Predictions of a model fitted to DFT for real and hypothetical materials:

When Al on Sn's site in CaSnO3 (Pnma) is calculated with ML-r²SCAN with HSE06 band edges (remark: further charges may be stable), the transition level above valence band (0/-1) is 1.3 eV.
When an O interstitial (O_i) in Na5LiGaIO8 (C2) is calculated with ML-HSE (remark: further charges may be stable), the transition level above valence band (0/-1) is 2.8 eV.
We ran ML-DD-RSH-CAM on a Cl vacancy defect (Vac_Cl) in C16H28Cl2F6P2Pd (P-1) (remark: further charges may be stable) and found that its transition level above valence band (0/-1) is 5.6 eV.
We ran ML-r²SCAN with HSE06 band edges on C on N's site in InGa3N4 (P3m1) (remark: further charges may be stable) and found that its transition level above valence band (0/-1) is 0.6 eV.
When a Ca-on-Rb substitution (Ca_Rb) in RbSnGeSiP3 (C2/m) is calculated with ML-r²SCAN+rVV10 with HSE06 band edges (remark: further charges may be stable), the transition level above valence band (0/-1) is 1.6 eV.
When Ca on the Na site (Ca_Na) in NaCaBe5Al11O23 (C2) is calculated with ML-r²SCAN with HSE06 band edges (remark: further charges may be stable), the transition level above valence band (0/-1) is 6.9 eV.
We ran ML-HSE on Si vacancy in Si3N4 (P63/m) (remark: further charges may be stable) and found that its transition level above valence band (0/-1) is 1.7 eV.
When a vanadium-on-Zr substitution in polar orthorhombic ZrO2 is calculated with ML-r²SCAN with HSE06 band edges (remark: further charges may be stable), the transition level above valence band (0/-1) is 2.8 eV.
When Mg on Al's site in La3AlO6 (Cmc21) is calculated with ML-HSE (remark: further charges may be stable), the transition level above valence band (0/-1) is 0.8 eV.
We ran ML-r²SCAN with HSE06 band edges on an Al-on-C substitution (Al_C) in Sc4C3 (I-43d) (remark: further charges may be stable) and found that its transition level above valence band (0/-1) is 0.2 eV.
We ran ML-HSE on N on O's site in Ba2HfO4 (I4/mmm) (remark: further charges may be stable) and found that its transition level above valence band (0/-1) is 2.0 eV.
We ran ML-HSE on a Li-on-Hg substitution (Li_Hg) in wurtzite-stannite Cu2HgSiSe4 (remark: further charges may be stable) and found that its transition level above valence band (0/-1) is 0.1 eV.
We ran ML-r²SCAN with HSE06 band edges on a K-on-Ba substitution (K_Ba) in Ba3PbO5 (P4/ncc) (remark: further charges may be stable) and found that its transition level above valence band (0/-1) is 0.7 eV.
We ran ML-r²SCAN on substitutional F (F_C) in cubic diamond (C) (remark: further charges may be stable) and found that its transition level above valence band (0/-1) is 3.6 eV.
We ran ML-HSE on a N-on-O substitution (N_O) in ordered Mg0.75Hg0.25O (Cmmm) (remark: further charges may be stable) and found that its transition level above valence band (0/-1) is 1.0 eV.
When a Ni-on-Ge substitution (Ni_Ge) in Ge2ON2 (Cmc2_1) is calculated with ML-HSE (remark: further charges may be stable), the transition level above valence band (0/-1) is 1.2 eV.
When Sn on In's site in InAlTe3 (Cc) is calculated with ML-r²SCAN+rVV10 with HSE06 band edges (remark: further charges may be stable), the transition level above valence band (0/-1) is 1.0 eV.
When a Mg-on-La substitution (Mg_La) in La2O2Se (P-3m1) is calculated with ML-r²SCAN with HSE06 band edges (remark: further charges may be stable), the transition level above valence band (0/-1) is 0.4 eV.
When an O vacancy defect (Vac_O) in NASICON-type BaZr4(PO4)6 is calculated with ML-HSE (remark: further charges may be stable), the transition level above valence band (0/-1) is 5.8 eV.
We ran ML-r²SCAN with HSE06 band edges on an O interstitial (O_i) in ZnNi3O4 (P6_3/mmc) (remark: further charges may be stable) and found that its transition level above valence band (0/-1) is 2.4 eV.
We ran ML-DD-RSH-CAM on a Mg-on-Sc substitution (Mg_Sc) in ScTaO4 (P2/c) (remark: further charges may be stable) and found that its transition level above valence band (0/-1) is 1.8 eV.
We ran ML-HSE on an O vacancy defect (Vac_O) in GaY7O12 (C2/c) (remark: further charges may be stable) and found that its transition level above valence band (0/-1) is 5.0 eV.
When a Li-on-Ca substitution (Li_Ca) in Ca4LaO(BO3)3 (Cm) is calculated with ML-r²SCAN with HSE06 band edges (remark: further charges may be stable), the transition level above valence band (0/-1) is 1.4 eV.
When a Se vacancy defect (Vac_Se) in AgGaSeO (I2_12_12_1) is calculated with ML-HSE (remark: further charges may be stable), the transition level above valence band (0/-1) is 1.2 eV.
We ran ML-HSE on a Rh-on-Zn substitution (Rh_Zn) in Zn2GeO4 (Pnma) (remark: further charges may be stable) and found that its transition level above valence band (0/-1) is 4.1 eV.
We ran ML-HSE on C vacancy in BC2P (I-42d) (remark: further charges may be stable) and found that its transition level above valence band (0/-1) is 2.0 eV.
We ran ML-DD-RSH-CAM on N on Sn's site in BiSnSbO6 (P-31c) (remark: further charges may be stable) and found that its transition level above valence band (0/-1) is 2.2 eV.
When a Mg-on-Sc substitution (Mg_Sc) in ScSbSe3 (P2_1/m) is calculated with ML-HSE (remark: further charges may be stable), the transition level above valence band (0/-1) is 0.0 eV.
We ran ML-HSE on an interstitial H atom (H_i) in Ca3Cu2Zn2As4 (P-3m1) (remark: further charges may be stable) and found that its transition level above valence band (0/-1) is 0.0 eV.
We ran ML-r²SCAN with HSE06 band edges on a Pb vacancy defect (Vac_Pb) in PbTiO4 (I4_1/a) (remark: further charges may be stable) and found that its transition level above valence band (0/-1) is 1.6 eV.
When a Ca-on-Bi substitution (Ca_Bi) in high-temperature monoclinic BiPO4 is calculated with ML-HSE (remark: further charges may be stable), the transition level above valence band (0/-1) is 0.6 eV.
When a Se interstitial (Se_i) in ZnBi2TeSe3O4 (Aea2) is calculated with ML-HSE (remark: further charges may be stable), the transition level above valence band (0/-1) is 1.2 eV.